Estimated by a model fitted to DFT

Mo(110) on top of Ca(100)
functional: ML-r2SCAN+rVV10
work of separation: 2.3 J/m²

Na(110) on top of YB₄(001)
functional: ML-r2SCAN+rVV10
work of separation: 2.3 J/m²

IrF₃(0001) on top of SiC₂N₄(111)
functional: ML-r2SCAN+rVV10
work of separation: 1.6 J/m²

RuO₂(100) on top of Au(100)
functional: ML-r2SCAN+rVV10
work of separation: 1 J/m²

R-3m As(0001) on Pnma GeSe(100)
functional: ML-r2SCAN+rVV10
remark: this method failed a lab check: work of separation
work of separation: 0.3 J/m²

P63/mmc Ru(10-10) on P42/mnm NiF2(110)
functional: ML-r2SCAN+rVV10
remark: this method failed a lab check: work of separation
work of separation: 1.2 J/m²

ZnSe(110) on top of RuSi(110)
functional: ML-r2SCAN+rVV10
work of separation: 1.2 J/m²

Bi₂TeO₆(010) on top of BiO₂(100)
functional: ML-r2SCAN+rVV10
work of separation: 1 J/m²